# Neural-network predictions for known or invented materials (not calculations)

Task: estimate the ML-HSE06 hybrid DFT result for Na4FeAgF6 in P2_1/c, monoclinic.
Answer: predicted bandgap energy 1.87 eV

Task: estimate the ML-HSE06 hybrid DFT result for Ba2NbFe2Cu8S10 in P-1.
Answer: predicted bandgap energy 1.17 eV

Task: estimate the ML-HSE06 hybrid DFT result for Ra2SnBe3O12 in C2.
Answer: predicted bandgap energy 4.89 eV

Q: What does ML-HSE06 hybrid DFT give for CeCo(PO4)2 in C2/m, monoclinic?
A: The predicted bandgap energy is 1.39 eV.

Task: estimate the ML-GW (G0W0@r2SCAN) result for Cs3Nb2Tl3O8 in I-43m, cubic.
Answer: predicted bandgap energy 4.97 eV

Task: estimate the ML-HSE06 hybrid DFT result for Cs3SrCd2HS10 in P-4m2.
Answer: predicted bandgap energy 2.86 eV

Task: estimate the ML-HSE06 hybrid DFT result for C3H2AgN3O2 in P2_1/c, monoclinic.
Answer: predicted bandgap energy 3.27 eV

Task: estimate the ML-HSE06 hybrid DFT result for Ag2CaB6Te2 in Aea2, orthorhombic.
Answer: predicted bandgap energy 0.04 eV